Surrogate-model predictions

Compound, Symmetry, System, Method, Result
bixbyite In2O3, Ia-3, K_In–Y_In center, ML-predicted hybrid DFT (HSE06), "binding energy of the complex (K_In′′ + Y_In^{×} → (K_In-Y_In)′′, isolated defects minus complex) -0.01 eV"
BN, F-43m, In on B's site next to Mo on B's site, ML-hybrid DFT (HSE06), "binding energy of the complex (neutral pair from neutral constituents, isolated defects minus complex) 0.31 eV"
alpha-quartz GeO2, P3_121, Hf_Ge–S_O center, ML-hybrid DFT (HSE06), "binding energy of the complex (Hf_Ge^{×} + S_O^{••} → (Hf_Ge-S_O)^{••}, isolated defects minus complex) 0.6 eV"
sapphire (Al2O3), -, Fe_Al–Cu_i center, ML-predicted hybrid DFT (HSE06), "binding energy of the complex (neutral pair from neutral constituents, isolated defects minus complex) 4.57 eV"
4H-SiC, P6_3mc, In_Si–v_C center, estimated hybrid DFT (HSE06), "binding energy of the complex (neutral pair from neutral constituents, isolated defects minus complex) 3.74 eV"
wurtzite GaN, P63mc, Ga on N's site next to W on Ga's site, ML-estimated hybrid DFT (HSE06), "binding energy of the complex (Ga_N^{••} + W_Ga^{•••} → (Ga_N-W_Ga)^{•••••}, isolated defects minus complex) -1.36 eV"
ZnO, -, Al_Zn–Mo_Zn center, estimated hybrid DFT (HSE06), "binding energy of the complex (Al_Zn^{•} + Mo_Zn^{•} → (Al_Zn-Mo_Zn)^{••}, isolated defects minus complex) -0.48 eV"
β-Ga2O3, C2/m, Hf on Ga's site next to interstitial N, estimated hybrid DFT (HSE06), "binding energy of the complex (Hf_Ga^{•} + N_i^{•} → (Hf_Ga-N_i)^{••}, isolated defects minus complex) -0.35 eV"